* AgCa3 (Cmcm): ML-r2SCAN ω_p,min 3.53 eV
* Ti3Tc2Al (P-3m1): ML-r2SCAN ω_p,min 3.00 eV
* Mn4Pd2Sc3 (C2/m): ML-r2SCAN ω_p,min 1.64 eV
* La2Ru3AgGe4 (P-4m2): ML-r2SCAN ω_p,min 2.55 eV
* RuCoO4 (P21/c): ML-r2SCAN+U ω_p,min 0.77 eV
* Pt3Pd2Ca (P6/mmm): ML-r2SCAN ω_p,min 4.65 eV
* AuTi4 (Ibam): ML-r2SCAN ω_p,min 1.73 eV
* In3MgY2 (Fmmm): ML-r2SCAN ω_p,min 3.04 eV
* NiCrNS4 (Imma): ML-r2SCAN ω_p,min 0.87 eV
* Y3Pt2ScZn3 (P-62m): ML-r2SCAN ω_p,min 2.94 eV
* Zr6BeSe2 (P-62m): ML-r2SCAN ω_p,min 1.65 eV
* GaNb3Si (Cmmm): ML-r2SCAN ω_p,min 2.69 eV